Values estimated by a neural network:

Er₂PRb₃S₆ (C2/m, No. 12), (310) surface plane / ML-r2SCAN (remark: 4f levels left out) / E_vac − E_VBM: 4.2 eV